Surrogate-model predictions for real and hypothetical materials

| Formula | Symmetry | Method | Electronic part of the polarisability (αel) [Å³ per formula unit] |
|---|---|---|---|
| Ba16Hf9Ti3O42 | Cc | ML-HSE | 85 |
| TeSeO₄ | Cc, No. 9 | ML-HSE | 11.4 |
| Mg₁₄MnVO₁₆ | P4/mmm, No. 123 | ML-HSE | 31.0 |
| CuRuGa₂O₆ | P2₁, No. 4 | ML-r2SCAN+U and HSE06 | 15.3 |
| CaAg₂CeO₂S₂ | P2₁, No. 4 | ML-HSE | 23.0 |
| Cu₂B₂O₃S | R3c, No. 161 | ML-HSE | 10.1 |
| BaGa₂Se₄ | P4/nbm, No. 125 | ML-r2SCAN and r2SCAN+rVV10 | 28.7 |
| BaMnVO₆ | P312, No. 149 | ML-HSE | 17.9 |
| LaScO3 | R-3 | ML-HSE | 8.7 |
| LiHoW₂O₈ | P2/c, No. 13 | ML-r²SCAN | 17.1 |
| RaCu₈Pd₂O₉ | C2/m, No. 12 | ML-HSE | 42.4 |
| CaTl₂PdO₆ | R3, No. 146 | ML-r²SCAN | 20.9 |
| CsTa(VO₄)₂ | C2/m, No. 12 | ML-HSE | 22.6 |
| SrMgOS | Cmc2₁, No. 36 | ML-HSE | 8.7 |
| Na3Np2SbP2O15 | P-3m1 | ML-HSE | 30.7 |
| Ba₂GeSe₃F₂ | Pnma, No. 62 | ML-r2SCAN and r2SCAN+rVV10 | 25.4 |
| Pr₉Mo₁₂HO₄₈F₂ | P2₁/c, No. 14 | ML-r²SCAN | 61.0 |
| Ba₃FeVO₇ | I4mm, No. 107 | ML-r2SCAN+U and HSE06 | 23.6 |
| KBOF₂ | P2₁/c, No. 14 | ML-r²SCAN | 4.10 |
| SeTeO2 | P1 | ML-HSE | 9.9 |
| CsTbSiS4 | P212121 | ML-HSE | 22.8 |
| Ba2Ca(AlO3)2 | C2/m | ML-r²SCAN | 17.4 |
| C4H4Br4O4Pb3 | Pbcn | ML-r2SCAN and r2SCAN+rVV10 | 36.7 |
| YRhTeO₆ | P3̄1c, No. 163 | ML-HSE | 13.9 |
| SiGe₂O₆ | P4̄m2, No. 115 | ML-r²SCAN | 10.3 |
| BaCo2GeO6 | P-1 | ML-r2SCAN+U and HSE06 | 15.9 |
| Hf₃ZrSe₄S₄ | P1̄, No. 2 | ML-HSE | 47.5 |
| Nd3MgS3F5 | Pbcn | ML-r²SCAN | 25.2 |
| HfMnO₄ | I4₁md, No. 109 | ML-r²SCAN | 10.1 |
| Ga₃NbO₇ | Cmcm, No. 63 | ML-HSE | 14.9 |
| GaSnTaO₆ | P312, No. 149 | ML-r2SCAN and r2SCAN+rVV10 | 12.8 |
| CuAl2SbO6 | I41/amd | ML-HSE | 12.0 |